- BaTh10MgP12 (10-11) in P63/mmc: ML-r²SCAN surface energy 1.2 J/m2
- Zr2CuAl8 in P4/mmm, (110) surface: ML-r²SCAN surface energy 1.4 J/m2
- Zn3(PO4)2 (0001) in R-3m: ML-r²SCAN surface energy 0.6 J/m2
- YbThGe2O7 in C2, (121) surface: ML-r²SCAN surface energy 0.9 J/m2
- Hf3PbC2Bi (001) in P2/m: ML-r²SCAN surface energy 0.1 J/m2
- PaAs2Se2 (0001) in R-3m: ML-r²SCAN+rVV10 surface energy 0.2 J/m2
- Cd2HfTiO6 (211) in P21/c: ML-r²SCAN surface energy 1.3 J/m2
- ordered NaSe0.5S1.5 (100) in Cmmm: ML-r²SCAN+rVV10 surface energy 0.3 J/m2
- MoO3 (10-10) in P63/m: ML-r²SCAN+U surface energy 0.2 J/m2
- Hf2In in I4/mcm, (101) surface: ML-r²SCAN surface energy 1.6 J/m2
- W3Ta (100) in Pm-3n: ML-r²SCAN surface energy 3.4 J/m2
- Pu2Pt2In in P4/mbm, (110) surface: ML-RPBE surface energy 1.0 J/m2